According to ML-r2SCAN, the SrPb3F8 (110) surface in I4/mmm has a valence band maximum below the vacuum level of 6.83 eV.

At the ML-r2SCAN+rVV10 with HSE06 band edges level, Pt(111) on Y2Si2O7(110) (thortveitite structure) shows a Schottky barrier height for electrons of 3.32 eV.

According to ML-r2SCAN, amorphous Ti51Nb26Ge23 oxide (remark: a learned potential made the glass) has a zero-frequency dielectric constant of 19.7.

According to ML-r2SCAN, a neutral Ni vacancy in YNi12 in Fm-3m (Ni-rich) has an E_f of 1.16 eV.

At the ML-r2SCAN+D4 level, the Nb5Te2Br8 (001) surface in P4/n shows a surface energy of 0.17 J m⁻².

At the ML model of a dielectric-dependent hybrid+SOC level, the AgNbO3/LaScO3 interface, coherently strained to (001)-oriented SrSnO3 (remark: this method failed a lab check) shows a CBO (second layer − the first layer) of 3.09 eV.

According to ML-r2SCAN+rVV10 with HSE06 band edges, NaCl(110) (Fm-3m)/CaCO3(10-11) (R-3c) has a VBO (film − the substrate) of -0.38 eV.

At the ML-r2SCAN level, the Sc4COP2 (100) surface in I4/mmm shows a WF of 4.06 eV.

At the ML-RPBE level, the TiPd3Co2 (103) surface in P4/mmm shows an E_ads of HCOO (RPBE) of -2.02 eV.

At the ML-r2SCAN with HSE06 band edges level, the point defect Mo_Nb in CaLu6Nb4O20 in P-1 (in the growth that favours it most) (remark: further charges may be stable) shows a defect formation energy E^f for a mid-gap Fermi level of -1.06 eV.

At the ML-HSE06 level, CdIn6Cl8 in R-3 shows an estimated band gap of 3.18 eV.

According to ML-r2SCAN, Hf5Fe3Ge4B9 in Cmcm has a formation energy from the elements of -0.62 eV/atom.